Estimates for ideal, clean interfaces

Fd-3m YNi2(111) on a Fm-3m CaSe(100) substrate by surrogate r²SCAN+rVV10 (remark: this method failed a lab check: work of separation) -> interface separation energy 1.25 J/m2
R-3m B6P(0001) on a Pna2_1 ZnCl2(110) substrate by surrogate r²SCAN+rVV10 -> interface separation energy 1.41 J/m2
P4/mmm CoPt(100) on P42/mnm MoO2(100) by surrogate r²SCAN+rVV10 -> interface separation energy 1.93 J/m2
Fm-3m TaN(100) on a P2_13 PdGa(100) substrate by surrogate r²SCAN+rVV10 -> interface separation energy 2.03 J/m2
Fddd TiSi2(010) on a R3m NiS(11-20) substrate by surrogate r²SCAN+rVV10 -> interface separation energy 2.34 J/m2
V-terminated V3Si(111)–Ce(111) interface by surrogate r²SCAN+rVV10 (remark: this method has passed no lab check, and failed one on pairs that react) -> work of interfacial separation per unit area 3.19 J/m2
P4/mmm BaNb4O6(001) on R-3m CaCN2(01-12) by surrogate r²SCAN+rVV10 (remark: this method failed a lab check: work of separation) -> interface separation energy 0.87 J/m2
Pa-3 ZnSe2(110) on a Fm-3m ZrO2(110) substrate by surrogate r²SCAN+rVV10 -> interface separation energy 0.79 J/m2